Values estimated by a neural network for real and hypothetical materials (not calculations):

Compound  Method  γ_int [J/m^2]
Hf3Si2/ZnO(0001) interface  ML-DFT-r2SCAN  -3.36